# Properties predicted by machine learning for real and hypothetical materials (not simulated directly)

| compound | symmetry | case | method | remark | result |
|---|---|---|---|---|---|
| Mg8Cu3Sb9Te3Pd | P4mm | - | ML-r2SCAN meta-GGA | - | shear elastic modulus 21.9 GPa |
| P42/mmc PtS(110) on Cmcm DyCl3(010) | - | - | ML-r2SCAN+rVV10 with HSE06 band edges | 4f levels left out | valence band offset ΔEv (positive if lower in DyCl₃) 2.97 eV |
| langasite TaFe₃Ba₃Si₂O₁₄ | - | - | ML-HSE06 hybrid DFT | - | optical dielectric constant 3.52 |
| Ba₃GeO₄ | Pmn2₁, No. 31 | Cu_Ge center | an ML model of the study of a defect (r2SCAN, against HSE06's band edges) | further charges may be stable | defect formation energy for a midgap Fermi level, minimized over the allowed atomic chemical potentials 1.14 eV |
| Cr₃Ir/amorphous ZrO₂ interface | - | - | ML-r2SCAN meta-GGA | a learned potential made the glass; this method failed a lab check | eWF 4.25 eV |
| Zr5Ir2 | P1 | (10-1) surface | ML-r2SCAN meta-GGA | - | workfunction 3.47 eV |
| CdInPS | R3m | Li on Cd's site | ML-DD-RSH-CAM | further charges may be stable | (-/0) thermodynamic transition level above the valence band edge 0.19 eV |
| a-Te₄₆Si₂₈As₂₆ | - | - | ML-r2SCAN+D3 | a learned potential made the glass | formation energy 0.06 eV atom⁻¹ |
| Sr10Al6Ga4NiAg2 | Pnnm | - | ML-r2SCAN meta-GGA | - | estimated electronic band gap 0.00 eV |
| HfSnSb2 | Pna21 | - | ML-HSE06 hybrid DFT | - | estimated electronic band gap 0.00 eV |
| YSi2HSeO5 | P-1 | - | ML-r2SCAN meta-GGA | - | formation energy per atom -2.67 eV atom⁻¹ |
| amorphous SiO₂/HfO₂ stack with an oxide layer whose cations are 75% gallium and 25% barium | - | - | ML-r2SCAN meta-GGA | a learned potential made the glass; this method failed a lab check; the HfO2 is largely crystalline | threshold voltage shift -0.409 V |
| (110) V₂Y₂O₇ surface | Cm, No. 8 | from the bulk band edges | ML-HSE06 hybrid DFT | - | valence band maximum below the vacuum level 5.23 eV |
| Cu₂₀Te₉S₅O₆ | P4/mmm, No. 123 | - | ML-r2SCAN+rVV10 | - | estimated electronic band gap 0.00 eV |
| Al0.0625Ga0.9375As/GaAs0.9375P0.0625 on GaAs(110) | - | - | ML-HSE06 with spin–orbit coupling | this method failed a lab check | conduction band offset ΔEc (positive if lower in Al₀.₀₆₂₅Ga₀.₉₃₇₅As) -0.02 eV |
| ordered Mg₀.₅Cd₀.₅As₂ | Pc, No. 7 | - | ML-DFT (PBEsol) | - | shear elastic modulus 19.5 GPa |
| (021) LiBTeO₅ surface | Cc, No. 9 | - | ML-r2SCAN meta-GGA | - | valence band maximum below the vacuum level 6.80 eV |
| a-Al₀.₅₂Hf₀.₄₈O₀.₀₈N₁.₁ | - | - | ML-r2SCAN+rVV10 | a learned potential made the glass | formation energy -1.69 eV atom⁻¹ |
| cubic LiAlSi (110)/tetragonal BiOCl (001) interface | - | - | ML-r2SCAN+rVV10 | this method failed a lab check | work of separation 0.32 J m-2 |
| amorphous Bi66Zn34 oxide | - | - | ML-r2SCAN+rVV10 | a learned potential made the glass | density 7.79 g/cm3 |
| (041) Sn₂ThB surface | Cmcm, No. 63 | - | an ML model of the study of adsorption in HSE06+D4 (starting from r2SCAN+rVV10's structures) | - | ΔE_ads(CO) at the HSE06-D4 level -1.24 eV |
| a-La₀.₆₁Si₀.₂₈Y₀.₁₁O₁.₁₉N₀.₃ | - | - | ML-HSE06 hybrid DFT | a learned potential made the glass | estimated band gap Eg including band-tail states 4.04 eV |
| orthorhombic Sr₂Si (010)/rhombohedral NiTiO₃ (0001) interface | - | - | ML-r2SCAN+rVV10 with HSE06 band edges | - | valence band offset ΔEv (positive if lower in NiTiO₃) 3.31 eV |
| ordered Mg₂PBr₀.₅Cl₀.₅ | I4̄2m, No. 121 | - | ML-r2SCAN meta-GGA | - | bulk modulus B0 37.9 GPa |